Sr₂I₃Br [P3̄m1] by ML-r²SCAN => bulk modulus 11 GPa
Ca₂AgNi [Cmcm] by ML-LDA => estimated band gap 0.0 eV
NdScO₃(001) [Pnma]/Bi₂MoO₆(100) [Pca2₁] heterostructure by ML-r2SCAN+rVV10 with HSE06 band edges (remark: 4f levels left out) => valence offset (film less substrate) 0.0 eV
amorphous tin zinc aluminum oxide (Sn₀.₄₈Zn₀.₄Al₀.₁₂O₁.₅₄) by ML-r2SCAN+rVV10 (remark: a learned potential made the glass) => formation energy -1.9 eV/atom
La₂Ti₃N₂O₁₄(100) [I4₁/amd], from the bulk band edges by ML-r²SCAN => ionization potential 7.2 eV
Cs₂TeCl₆(100) [Fm3̄m] covered by Zr₃GeO₈(001) [I4̄2m], coincidence cell 3 by ML-r2SCAN+rVV10 (remark: this method failed a lab check) => work of separation 0.3 J/m²
Ca₅Ge₂N₆ [C2/m] by ML-r²SCAN => electron effective mass 0.4 m_e
a-HfO₂ with a Hf₃Pd metal gate by ML-r²SCAN (remark: a learned potential made the glass; this method failed a lab check) => effective work function 3.5 eV
amorphous magnesium silicon tantalum oxide (Mg₀.₄₉Si₀.₃₈Ta₀.₁₃O₁.₅₇₅) by ML-r²SCAN (remark: a learned potential made the glass) => formation energy -2.9 eV/atom
tellurium [P3₁21], substitutional O dopant by ML-HSE (remark: further charges may be stable) => transition level above valence band (0/-1) 0.4 eV
LiBaCeSe3 [Cmcm], (131) surface by ML-r²SCAN => ionization potential 3.4 eV
Fe₅RhGa₆ [Cmmm] by ML-r2SCAN, quasi-harmonic to first order => mean linear thermal expansion at 300 K by r2SCAN 13 10⁻⁶/K
Y₃CuGa₃Sn₂ [P6̄2m] by ML-r²SCAN => shear modulus 33 GPa
AgInSiS4 [P-31c], at 300 K by ML-r2SCAN+rVV10 => isotopically pure lattice thermal conductivity 1.3 W/(m K)
GaAs(110) [F4̄3m]/Ag₂BaSnSe₄(001) [I222] heterostructure by ML-r2SCAN+rVV10 with HSE06 band edges => valence offset (film less substrate) -0.3 eV
Pm-3m KMgF3(100) on R-3m LiCoO2(10-14) by ML-r2SCAN+rVV10 with HSE06 band edges => valence offset (film less substrate) -3.8 eV
Na₃TeH₂NF₈ [P2₁] by ML-r2SCAN+rVV10 => shear modulus 13 GPa
RbYSe₂ [P6₃/mmc] by ML-r2SCAN+rVV10 => hole mass 0.8 m_e
TiSnTePbO₆ [Amm2] by ML-HSE06, on the structure from r2SCAN+U => electronic permittivity in HSE06 5.2
CrMo₂S₄(100) [C2/c] by an ML model of the study of adsorption in HSE06+D4 (starting from r2SCAN+rVV10's structures) => adsorption energy of CO by HSE06+D4 -1.3 eV
KNa4Mg2Br9 [P1], (001) surface by ML-r2SCAN+rVV10 => surface energy 0.3 J/m2
CdSTe (Te content 18.75%)/AlGaSb (Al content 93.75%) grown on InAs(001) by ML-HSE06 + spin-orbit coupling (remark: this method failed a lab check) => hole barrier from the first layer into the second -1.2 eV
Ni(001) on W2C(111) (ζ-Fe2N structure) by ML-r2SCAN+rVV10 (remark: this method failed a lab check) => work of separation 4.2 J/m²
AgGaGe₂O₆ [C2/c], Ge-site vacancy by ML-HSE (remark: further charges may be stable) => transition level above valence band (+1/0) 0.3 eV
amorphous Si57Sr43 oxide by ML-r²SCAN (remark: a learned potential made the glass) => formation energy -3.1 eV/atom
Be₆BBr₃F₁₂(213̄1) [R3̄m] by ML-r²SCAN => ionization potential 6.9 eV
Zr3Ga2 on O-terminated diamond(001) by ML-r²SCAN => interface energy -5.3 J/m²
ReSi on amorphous ZrO2 by ML-r²SCAN (remark: a learned potential made the glass) => unrelaxed work of separation 1.8 J/m²
CuAu(101) in contact with Na₂O(111) (antifluorite structure) by ML-r2SCAN+rVV10 (remark: this method failed a lab check) => work of separation 0.6 J/m²
FeGeF6 [R-3] by ML-r2SCAN and HSE06 => static dielectric constant 5.2
Al₀.₁₈₇₅Ga₀.₈₁₂₅As₀.₄₃₇₅P₀.₅₆₂₅/InAlP (In content 31.25%) grown on GaAs(001) by ML-HSE06 + spin-orbit coupling (remark: this method failed a lab check) => hole barrier from the first layer into the second 0.5 eV
amorphous Si-Ge-S (23 at.% Ge and 23 at.% S, balance Si) by ML-r2SCAN+rVV10 (remark: a learned potential made the glass) => formation energy -0.1 eV/atom